Surrogate-model predictions for materials that may not exist:

Within ML-r2SCAN+U, FeBiAlF6 (#5) is found to have a G-modulus of 20.9 GPa.